Estimated by a model fitted to DFT

We ran estimated r2SCAN+rVV10 on CuZn(110) on Sr-ended SrSnO3(010) (orthorhombic perovskite structure) (remark: this method failed a lab check: a work of adhesion's change between two substrates) and found that its W_sep is 0.8 J/m2.
When P-3m1 Ta2C(0001) on P4/nmm BiOI(001) is calculated with estimated r2SCAN+rVV10 (remark: this method failed a lab check: work of separation), the W_sep is 0.85 J/m2.
We ran estimated r2SCAN+rVV10 on Fm-3m Pt(111) on Im-3m W(100) and found that its W_sep is 5.85 J/m2.
When Pnma CoB(001) on P3121 BeF2(10-10) is calculated with estimated r2SCAN+rVV10 (remark: this method failed a lab check: work of separation), the W_sep is 0.9 J/m2.
We ran estimated r2SCAN+rVV10 on triclinic HZO (001) [baddeleyite (001)] covered by magnesium (101̄0) (remark: this method failed a lab check: work of separation) and found that its W_sep is 1.26 J/m2.
When HgCdO₂ (111̄) covered by SrHg (110) is calculated with estimated r2SCAN+rVV10 (remark: this method failed a lab check: work of separation), the W_sep is 2.16 J/m2.
When RuAl(110) on TiN(110) (rock salt structure) is calculated with estimated r2SCAN+rVV10 (remark: this method has passed no lab check, and failed one on pairs that react), the W_sep is 3.66 J/m2.
We ran estimated r2SCAN+rVV10 on beryllium telluride (100) covered by zinc (0001) (remark: this method failed a lab check: work of separation) and found that its W_sep is 0.7 J/m2.